ML-r²SCAN+rVV10 predicts that a (100) slab of GeHgNa2Se4 [#82] has an E_vac − E_VBM of 5.84 eV.